Machine-learning estimates for materials that may not exist:

Pt3Si on top of BeTe (001) / ML-r2SCAN with HSE06 band edges (remark: this method failed a lab check) / electron injection barrier: 1.90 eV
C8H18N4O5 (C2, #5) / ML-r2SCAN+U / estimated bandgap: 5.08 eV
K2NaNpSe4 (P2/m, #10) / ML-hybrid DFT (HSE06) / ε∞: 5.49
amorphous Co70Zr25La5 alloy / ML-DFT (r2SCAN) (remark: a learned potential made the glass) / density ρ: 7.96 g/cm³
Ac2Tb4Te3PbAu4 (010) surface (Cc, #9) / ML-r2SCAN+rVV10 (remark: 4f levels left out) / ionization energy: 3.92 eV
ZnS0.5Te0.5/GaAs on a (110) ZnSe0.9375Te0.0625 substrate / ML-HSE06+SOC (remark: this method failed a lab check) / conduction-band offset (GaAs minus ZnS0.5Te0.5): -0.51 eV
crystalline ReZr on amorphous ZrO2 / ML-DFT (r2SCAN) (remark: a learned potential made the glass) / unrelaxed W_sep: 4.46 J m⁻²
LaO(NO3) (Pcca, #54) / ML-hybrid DFT (HSE06) / estimated bandgap: 4.58 eV
Si/In0.1875Al0.1875Ga0.625As on GaAs(001) / ML-HSE06+SOC (remark: this method failed a lab check) / valence-band offset (Si minus In0.1875Al0.1875Ga0.625As): -0.08 eV
Ca3AlP3 (Cmce, #64), temperature: 300 K / ML-r2SCAN+rVV10 / lattice contribution to thermal conductivity in the isotopically pure limit: 3.07 W/m-K
monolayer PdS2 in contact with Ni (111) / ML-r2SCAN+rVV10 / unrelaxed work of adhesion: 2.01 J m⁻²
HfTiNiIn (P4mm, #99) / ML-DFT (r2SCAN) / compression modulus: 123 GPa
(NbO)(AuF6) (P1) / ML-r2SCAN+rVV10 / E_f: -2.42 eV atom⁻¹
Zn0.8125Cd0.125Mg0.0625S0.3125Te0.6875/MgS0.625Te0.375 on a (001) InP substrate / ML-HSE06+SOC (remark: this method failed a lab check) / valence-band offset (Zn0.8125Cd0.125Mg0.0625S0.3125Te0.6875 minus MgS0.625Te0.375): 0.66 eV
Amm2 BaTiO3 (010)/Fm-3m CaO (100) / ML-r2SCAN+rVV10 (remark: this method failed a lab check) / work of separation per unit area: 0.65 J m⁻²
NaGd2Te3 (31-2) surface (C2/m, #12) / ML-r2SCAN+D4 / work function Φ: 3.12 eV
Pnma BaCO3 (001)/Pnma Rb2ZnCl4 (010) / ML-r2SCAN+rVV10 with HSE06 band edges / valence-band offset (BaCO3 minus Rb2ZnCl4): 1.43 eV
P42/mmc PtS (001)/F-43m AlAs (110) / ML-r2SCAN+rVV10 with HSE06 band edges / valence-band offset (PtS minus AlAs): -0.01 eV
MnPdSi2 (P21), (012) surface / ML-DFT (r2SCAN) / surface energy σ: 1.37 J m⁻²
MgTe/Zn0.25Mg0.75Se0.0625Te0.9375 on Hg0.0625Cd0.9375Te(001) / ML-HSE06+SOC (remark: this method failed a lab check) / conduction-band offset (Zn0.25Mg0.75Se0.0625Te0.9375 minus MgTe): -0.29 eV
Ni4Al5S (I4/mmm, #139) / ML-DFT (r2SCAN) / compression modulus: 65 GPa
Sr17Ca6Pb2S25 (P21, #4) / ML-r2SCAN+rVV10 / shear modulus: 34.1 GPa
In7F12 (R-3) / ML-hybrid DFT (HSE06) / E_f: -2.18 eV atom⁻¹
La3Ir2Zn (Pnma, #62) / ML-DFT (r2SCAN) / E_f: -0.68 eV atom⁻¹